| Crystal | Symmetry | Method | Young's modulus [GPa] |
|---|---|---|---|
| TaGa2Co2SnIrRh | P-62m | ML-r²SCAN | 186 |